Estimated by a model fitted to DFT

Formula  Theory  Remark  Work of separation [J/m²]
β-WP2(111)/trigonal HfSe2(0001) interface  ML-predicted r²SCAN+rVV10  this method failed a lab check: work of separation  0.43
tetragonal TiAl(001)/trigonal Ta2C(0001) interface  ML-predicted r²SCAN+rVV10  -  5.37
tetragonal Zr2Ni(110)/hexagonal ZrB2(10-11) interface  ML-predicted r²SCAN+rVV10  -  4.02
Zr(0001) on MoO2(−101) (tugarinovite structure)  ML-predicted r²SCAN+rVV10  this method has passed no lab check, and failed one on pairs that react  3.96
Im-3m Li(110) on Pm-3m Ba3SnO(100)  ML-predicted r²SCAN+rVV10  -  1.08
L12 ScRh3(100)/rosiaite-type PbSb2O6(10-12) interface  ML-predicted r²SCAN+rVV10  this method failed a lab check: work of separation  2.94
L12 VRh3(110)/CaCu5-type ThIr5(0001) interface  ML-predicted r²SCAN+rVV10  -  5.3
cubic V3Sb(100)/1T-PtTe2(0001) interface  ML-predicted r²SCAN+rVV10  -  1.98
Ruddlesden-Popper Ca3Ti2O7(100)/pyrochlore Ca2Ta2O7(100) interface  ML-predicted r²SCAN+rVV10  -  1.37
cubic ScSb(100)/tetragonal ZrAl3(001) interface  ML-predicted r²SCAN+rVV10  -  1.9
monoclinic ZnAs2(100)/cubic SrO(100) interface  ML-predicted r²SCAN+rVV10  -  0.41
Cmcm BaCu4S3(010) on P2/c InNbO4(110)  ML-predicted r²SCAN+rVV10  -  1.01
cubic Cu3Au(111)/tetragonal MgH2(101) interface  ML-predicted r²SCAN+rVV10  this method failed a lab check: work of separation  1.6
tetragonal CoPt(101)/hexagonal ScB2(11-20) interface  ML-predicted r²SCAN+rVV10  -  3.86
cubic NiAl(110)/monoclinic Nb6C5(11-1) interface  ML-predicted r²SCAN+rVV10  -  2.93
SnO2(110)–Sr(001) interface  ML-predicted r²SCAN+rVV10  this method failed a lab check: a work of adhesion's change between two substrates  2.49
Ni2B(101)–Re(0001) interface  ML-predicted r²SCAN+rVV10  this method has passed no lab check, and failed one on pairs that react  5.17
orthorhombic Pd7Se4(110)/hexagonal Zr(10-10) interface  ML-predicted r²SCAN+rVV10  -  4.21
I4/mmm ZrAl3(101) on Fm-3m HgPo(110)  ML-predicted r²SCAN+rVV10  -  1.85
rock-salt PaAs(100)/fcc Pd(110) interface  ML-predicted r²SCAN+rVV10  -  4.05
cubic AuZn(100)/fcc Pt(111) interface  ML-predicted r²SCAN+rVV10  -  3.89
P63/mmc Hf(0001) on Fm-3m Rh(111)  ML-predicted r²SCAN+rVV10  -  5.81
Im-3m Ir3Ge7(100) on Im-3m Nb(110)  ML-predicted r²SCAN+rVV10  -  3.55
tetragonal AlGaAs2(100) [zincblende (110)]/cubic Li3Sb(110) interface  ML-predicted r²SCAN+rVV10  -  0.87
WC-type ZrTe(10-10)/L12 Ni3Si(110) interface  ML-predicted r²SCAN+rVV10  -  1.98
cubic LuRh2(110)/cubic Sc3InN(100) interface  ML-predicted r²SCAN+rVV10  -  3.71
orthorhombic Y3Ge5(011)/tetragonal CuGaS2(101) interface  ML-predicted r²SCAN+rVV10  this method failed a lab check: work of separation  1.25
orthorhombic ZrSi(001)/rhombohedral BiI3(0001) interface  ML-predicted r²SCAN+rVV10  this method failed a lab check: work of separation  0.81
trigonal Ti3O(10-10)/orthorhombic Mo2C(010) interface  ML-predicted r²SCAN+rVV10  -  5.98
hexagonal Nb3Se4(10-10)/α-CdP2(010) interface  ML-predicted r²SCAN+rVV10  this method failed a lab check: work of separation  1.15
Ti-terminated Ti2SC(0001)–Cu3Au(111) interface  ML-predicted r²SCAN+rVV10  this method has passed no lab check, and failed one on pairs that react  3.88
tetragonal KN3(100)/zircon-type CaCrO4(100) interface  ML-predicted r²SCAN+rVV10  -  0.73